Estimates for ideal, clean interfaces

| formula | theory | remark | W_sep [J/m^2] |
|---|---|---|---|
| Mg4Nb2O9(0001)/ThSe2(001) junction | ML-r2SCAN+rVV10 | - | 1.2 |
| Al(100)/MgSiAs2(110) junction | ML-r2SCAN+rVV10 | this method failed a lab check: work of separation | 1.08 |
| WC(10-10)/Pd4S(100) junction | ML-r2SCAN+rVV10 | - | 3.53 |
| Zr(0001)–MgF2(100) (rutile type) interface | ML-r2SCAN+rVV10 | this method failed a lab check: a work of adhesion's change between two substrates | 0.86 |
| Amm2 BaTiO3(100) on Immm K2PtS2(011) | ML-r2SCAN+rVV10 | - | 0.63 |
| CoSi(100)/Zn(0001) junction | ML-r2SCAN+rVV10 | - | 2.23 |
| Cu(111)/CaMg2N2(10-11) junction | ML-r2SCAN+rVV10 | this method failed a lab check: work of separation | 1.28 |
| Pmmn Cu3Sn(021) on Cmc21 WP2(111) | ML-r2SCAN+rVV10 | - | 2.19 |
| Li(100)/KErS2(10-14) junction | ML-r2SCAN+rVV10 | this method failed a lab check: work of separation | 0.92 |
| Pm-3m FeRh(100) on P-4m2 CdZnTe2(112) [zincblende (110)] | ML-r2SCAN+rVV10 | this method failed a lab check: work of separation | 1.66 |
| Zr3AlN(001)/K3P(10-10) junction | ML-r2SCAN+rVV10 | this method failed a lab check: work of separation | 1.2 |
| cubic TaN(100)/Mg2Si(110) junction | ML-r2SCAN+rVV10 | this method failed a lab check: work of separation | 1.54 |
| Fm-3m Cu(100) on C2/c Pd5B2(201) | ML-r2SCAN+rVV10 | - | 3.29 |
| P-4m2 InGaP2(001) [zincblende (100)] on R-3m Cs2O(10-14) | ML-r2SCAN+rVV10 | - | 1.13 |
| C2/m Hf2Te(001) on Pnma InSbS3(001) | ML-r2SCAN+rVV10 | this method failed a lab check: work of separation | 0.68 |
| CuGaS2(110)/ScAl3C3(10-12) junction | ML-r2SCAN+rVV10 | - | 1.59 |
| OsSi(100)/Ba2ZrS4(001) junction | ML-r2SCAN+rVV10 | - | 1.74 |
| Ag(110)/Mo5Si3(110) junction | ML-r2SCAN+rVV10 | - | 2.51 |
| NbIr3(110)/LiZn(111) junction | ML-r2SCAN+rVV10 | - | 3.88 |
| TiAl3(101)/DyCl3(021) junction | ML-r2SCAN+rVV10 | this method failed a lab check: work of separation | 0.78 |
| BaH2(001)/Ba2SnO4(001) junction | ML-r2SCAN+rVV10 | - | 0.65 |
| Ti6O(10-10)/LuIr2(111) junction | ML-r2SCAN+rVV10 | - | 5.46 |
| I-42d CuGaSe2(110) on Pnma CaZrO3(001) | ML-r2SCAN+rVV10 | - | 1.01 |
| Al3Sc(111)–TiO2(001) (brookite structure) interface | ML-r2SCAN+rVV10 | this method failed a lab check: a work of adhesion's change between two substrates | 1.58 |